Compound & Space group & Method & Estimated band-gap energy [eV] \\
\hline
SnSb4O12 & Pbcn, #60 & ML-HSE & 2.58 \\
CsMg3AlBi & P4/nmm, #129 & ML-HSE & 0.00 \\
Ag2HgSiSe2S2 & C2, #5 & ML-GW (G0W0@r2SCAN) & 1.39 \\
Tl2SnBr6 & Fm-3m, #225 & ML-HSE & 2.24 \\
ZnSc2S4 & Imma, #74 & ML-DD-r2SCANH with spin-orbit coupling & 2.07 \\
C16H16O2As4 & P-1, #2 & ML-HSE & 3.64 \\
CsRbSn2I6 & Pmc21, #26 & ML-G0W0 with spin-orbit coupling & 1.28 \\
CuOsBr6 & C2/m, #12 & ML-HSE & 1.34 \\